Note: every value here is a machine-learned estimate of the named method's result; none was calculated or measured. Some random noise has been added.

The value we adopt for the estimated HSE06 binding energy (neutral pair relative to its separate neutral parts, positive if bound) of a defect pair in SiGe with the O_i defect next to Cd substituting for Ge is 0.8 eV.
For interstitial Cu trapped by the vacancy-dopant cluster MgV in germanium (remark: all defects neutral), the estimated HSE06 interstitial trapping energy is 2.3 eV.
Our estimated HSE06 estimate of the binding energy for an interstitial F atom immediately neighbouring the Li interstitial in Ge (Fd-3m) (remark: all defects neutral) is 1.14 eV.
Estimated neutral complex binding energy for the Ni interstitial next to In on a host lattice site in silicon (estimated HSE06): 1.4 eV.
The estimated HSE06 prediction for the interstitial-to-cluster binding energy of a vacancy decorated with three In on adjacent substitutional sites in Ge (Fd-3m) with the Ag_i defect attached (remark: all defects neutral) is about 2.0 eV.
What does estimated HSE06 give for the complex binding energy (sum of the two neutral formation energies minus that of the neutral pair) of Ru occupying one Si site adjacent to substitutional Nb on the Si site in Si (Fd-3m)? 2.4 eV.
Here the binding energy (separated minus paired, all defects neutral) for Pd on the Si sublattice in the first coordination shell of a single H atom replacing Si in SiGe is given by estimated HSE06 as 1.54 eV.
The neutral-state binding energy obtained with estimated HSE06 for a pair of adjacent defects in Ge (Fd-3m) comprising the N interstitial and an extra Na atom between lattice sites is 1.5 eV.
The estimated HSE06 value of the interstitial binding energy (relative to the existing neutral cluster and a distant neutral interstitial, positive if bound) for the complex formed when interstitial Ag joins a vacancy decorated with four Ga on adjacent substitutional sites in Ge is 3.46 eV.
We report the estimated HSE06 neutral-pair binding energy for interstitial W immediately neighbouring the W-on-Si substitution in silicon as about 1.9 eV.
When silicon containing a single B interstitial attached to a vacancy decorated with one As on adjacent substitutional sites is treated with estimated HSE06, the trapping energy (energy released when the neutral cluster binds one more neutral interstitial) is about 6.8 eV.
